Surrogate-model predictions

[estimated r2SCAN] wurtzite BeO, mobile interstitial Br, q = -1: migration enthalpy = 1.88 eV
[ML-r2SCAN] 4H-SiC, Au on Si moving with a neighbouring V_Si [+1]: migration barrier = 4.13 eV
[ML-HSE06] diamond, Lu_C + V_C complex in the +1 charge state: rate-limiting migration barrier = 10.05 eV
[ML-estimated HSE06] bixbyite In2O3, interstitial Cr atoms, q = +4: long-range migration barrier = 1.42 eV
[estimated r2SCAN] ZnTe, +2 state of Si atom at an interstitial site, zinc-blende: migration barrier = 0.71 eV
[ML-predicted r2SCAN] TiO2, Ga in interstitial configuration with charge +1, rutile: migration barrier = 0.89 eV
[ML-estimated HSE06] wurtzite GaN, As_int in charge state +1: rate-limiting migration barrier = 1.21 eV
[ML-r2SCAN] Y3Al5O12 in Ia-3d, Ca migration by the interstitial mechanism, garnet, charge +2: migration barrier = 0.93 eV
[ML-r2SCAN] MoS2 in P63/mmc, Cl in interstitial configuration with charge +1, bulk 2H: activation energy for migration = 1.21 eV
[ML-estimated HSE06] ZnS in F-43m, lithium migration by the interstitial mechanism, zinc-blende, charge +1: migration barrier = 0.59 eV
[ML-predicted r2SCAN] zinc-blende GaAs, mobile interstitial Hf in charge state +3: migration energy = 1.84 eV
[ML-predicted r2SCAN] InP in F-43m, -2 state of the S_P-V_P pair, zinc-blende: diffusion barrier = 2.28 eV
[ML-estimated r2SCAN] ZrO2 in P42/nmc, vacancy-mediated arsenic diffusion, tetragonal, on O's site, paired with a vacancy of O, charge -1: migration energy = 2.86 eV
[ML-estimated r2SCAN] GeO2 in P3121, migration of interstitial cobalt, α-quartz, charge +1: rate-limiting migration barrier = 0.3 eV
[ML-estimated HSE06] Si2N2O, +2 state of interstitial C atoms, orthorhombic: migration barrier = 1.39 eV
[surrogate r2SCAN] GaP in F-43m, 0 state of Pd atom at an interstitial site, zinc-blende: long-range migration barrier = 0.51 eV